Estimates, from a fitted model

Columns: ML-estimated enthalpy of formation from the elements [eV/at.]; ML-estimated average volume per atom [Å³]; ML-estimated thermal conductivity k [W/(m K)]
cesium ytterbium fluoride (CsYbF₄): -3.9 18.19 1.73
EuYMg₂In₃ intermetallic: -0.46 26.0 8.8
Dy₆Eu₄C₆O₂₇: -3.0 11.97 3.26
ytterbium bismuth oxide (Yb₃BiO): -1.8 23.8 1.25
YIr3: -0.56 17.31 10.6
beryllium gold fluoride (BeAuF₅): -2.1 13.32 1.88
Li₄Sb₂Te₃S₂: -0.74 24.8 0.84
K₃W₁₃ intermetallic: 0.22 19.13 30.6
zirconium manganese nitride (Zr₀.₉₈Mn₀.₀₂N₀.₉₁) (Fm3̄m, #225): -1.9 12.09 52
calcium yttrium fluoride (Ca₁.₆₅Y₀.₁₅F₁.₃₅): -2.7 20.4 15.5
Cu₂Cr₄Rb₃Cl₃O₁₇: -1.6 16.87 1.50
La2Ru14B: -0.02 15.55 12.3
magnesium ruthenium oxide (MgRuO₃): -1.9 10.26 6.6
W₂GeLi₄O₁₀ (Fddd, #70): -2.3 10.60 2.13
GeTe₃S₂: -0.13 27.8 0.99
NaH₂NO₃: -0.9 11.27 1.40
La6Fe5O15: -2.9 12.72 3.75
Fe₃Os intermetallic: 0.07 12.31 38.2
GaClO (Pmmn, #59): -1.9 17.56 7.5
H₀.₅P₀.₉₉V₀.₀₁O₂: -1.9 13.27 3.27
SbSeF: -1.1 22.5 1.58
GaMnH₂SnO₅: -1.7 10.93 3.01
Re2Pt3: -0.14 14.67 46.7
scandium silicide (Sc₃Si₇): -0.50 16.17 30.1